Surrogate-model predictions

Compound; Symmetry; System; Functional; Remark; Result
wurtzite AlN; P6_3mc, no. 186; arsenic–hafnium defect pair (As(N)–Hf(Al)); ML-predicted HSE; -; binding energy (positive if they attract) (between neutral defects) 0.42 eV
B4 ZnO; -; magnesium–tellurium defect pair (Mg(Zn)–Te(O)); ML-predicted HSE; -; binding energy (positive if they attract) (Mg_Zn(0) + Te_O(+2) → Mg_Zn–Te_O(+2)) 0.08 eV
CuAu-I ordered In0.5Ga0.5As; P-4m2, no. 115; lanthanum–chromium defect pair (La(Ga)–Cr(i)), chemically ordered alloy; ML-estimated HSE; -; binding energy (positive if they attract) (between neutral defects) 0.16 eV
HfZrO4; Pc; P on O's site next to Zn on Zr's site, an ordered alloy; ML-predicted HSE; shallow levels aren't counted; transition level below conduction band (+6/+5) 5.2 eV
GaAs; F-43m; Hf migration by the interstitial mechanism, zinc-blende, charge +2; ML-predicted r²SCAN; -; migration barrier 1.68 eV
zinc-blende GaP; F-43m, no. 216; interstitial palladium diffusion, +1 charge state; estimated r²SCAN; -; migration barrier 0.38 eV
wurtzite BeO; P63mc; Sr on Be's site next to Sr on Be's site; ML-estimated HSE; -; binding energy (positive if they attract) (between neutral defects) 0.3 eV
SiC; P63mc; Cd migration by the vacancy mechanism, 4H, on Si's site, paired with a vacancy of Si, charge -3; ML-estimated r²SCAN; -; migration barrier 3.26 eV
hexagonal La2O3; P-3m1, no. 164; arsenic–phosphorus defect pair (As(La)–P(O)); estimated HSE; -; binding energy (positive if they attract) (As_La(0) + P_O(+1) → As_La–P_O(+1)) 2.34 eV
Si-I; -; iodine–tellurium defect pair (I(Si)–Te(Si)); estimated HSE; -; binding energy (positive if they attract) (I_Si(0) + Te_Si(0) → I_Si–Te_Si(0)) 1.54 eV
cuprite (Cu2O); -; sodium–tin defect pair (Na(Cu)–Sn(Cu)); estimated HSE; shallow levels aren't counted; transition level above valence band (+1/0) 1.6 eV
zinc-blende BN; F-43m, no. 216; vacancy-assisted diffusion of substitutional beryllium on boron sites, -4 charge state; ML-estimated r²SCAN; -; migration barrier 3 eV
θ-Al2O3; C2/m, no. 12; interstitial tellurium diffusion, neutral; ML-estimated r²SCAN; -; migration barrier 0.38 eV
α-quartz GeO2; -; nitrogen–zinc defect pair (N(O)–Zn(Ge)); ML-HSE; -; binding energy (positive if they attract) (N_O(0) + Zn_Ge(-1) → N_O–Zn_Ge(-1)) 1.43 eV
zinc-blende InP; -; fluorine–vacancy defect pair (F(P)–V(P)); ML-HSE; -; binding energy (positive if they attract) (F_P(0) + v_P(+1) → F_P–v_P(+1)) 0.94 eV
rutile SnO2; P4_2/mnm, no. 136; bromine–zinc defect pair (Br(O)–Zn(Sn)); surrogate HSE; shallow levels aren't counted; transition level above valence band (+3/+1) 0.45 eV
ZnGaInO4; P2/m, no. 10; barium–oxygen defect pair (Ba(Ga)–O(i)), chemically ordered alloy; ML-estimated HSE; shallow levels aren't counted; transition level above valence band (+1/0) 0.9 eV
bixbyite In2O3; -; carbon–molybdenum defect pair (C(In)–Mo(In)); surrogate HSE; -; binding energy (positive if they attract) (C_In(+1) + Mo_In(+1) + e⁻ → C_In–Mo_In(+1)) 0.74 eV
YF3; Pnma; Au migration by the interstitial mechanism, orthorhombic, charge +3; estimated r²SCAN; -; migration barrier 1.99 eV
quartz (SiO2); P3_221, no. 154; calcium–hafnium defect pair (Ca(Si)–Hf(Si)); ML-HSE; shallow levels aren't counted; transition level below conduction band (-1/-2) 4.24 eV
beta-Ga2O3; C2/m, no. 12; hafnium–rhenium defect pair (Hf(Ga)–Re(Ga)); ML-predicted HSE; -; binding energy (positive if they attract) (Hf_Ga(+1) + Re_Ga(+2) → Hf_Ga–Re_Ga(+3)) -0.66 eV
cubic BAs; F-43m; F on As's site next to K on B's site; ML-predicted HSE; -; binding energy (positive if they attract) (F_As(0) + K_B(-1) → F_As–K_B(-1)) 3.53 eV
rutile TiO2; P4_2/mnm, no. 136; vacancy-assisted diffusion of substitutional zinc on titanium sites, -4 charge state; ML-estimated r²SCAN; -; migration barrier 1.72 eV
β-Si3N4; P6_3/m, no. 176; hafnium–lithium defect pair (Hf(Si)–Li(Si)); surrogate HSE; -; binding energy (positive if they attract) (Fermi level at the conduction band's bottom) -1.31 eV
monoclinic ZrO2; P21/c; Sc on Zr's site next to interstitial Co; surrogate HSE; shallow levels aren't counted; transition level above valence band (+1/0) 2.95 eV
zinc-blende ZnSe; F-43m, no. 216; interstitial palladium diffusion, +1 charge state; ML-estimated HSE; -; migration barrier 0.24 eV
antiferrodistortive TiSrO3; -; silicon–hydrogen defect pair (Si(Sr)–H(i)); surrogate HSE; -; binding energy (positive if they attract) (Si_Sr(0) + H_i(+1) → Si_Sr–H_i(+1)) 0.8 eV
2H-WSe2; -; hafnium–magnesium defect pair (Hf(W)–Mg(W)); ML-HSE; -; binding energy (positive if they attract) (Hf_W(-1) + Mg_W(0) → Hf_W–Mg_W(-1)) 0.84 eV
rhombohedral perovskite AlLaO3; -; scandium–chromium defect pair (Sc(La)–Cr(i)); ML-predicted HSE; -; binding energy (positive if they attract) (Sc_La(0) + Cr_i(0) → Sc_La–Cr_i(0)) 0.65 eV
TiC; Fm-3m; Se migration by the vacancy mechanism, rock-salt, on C's site, paired with a vacancy of C; surrogate r²SCAN; -; migration barrier 4.54 eV
cubic diamond (C); -; phosphorus–lithium defect pair (P(C)–Li(i)); ML-HSE; -; binding energy (positive if they attract) (P_C(0) + Li_i(0) → P_C–Li_i(0)) 2.61 eV
garnet Al5Y3O12; Ia-3d, no. 230; interstitial vanadium diffusion, +5 charge state; surrogate r²SCAN; -; migration barrier 1.43 eV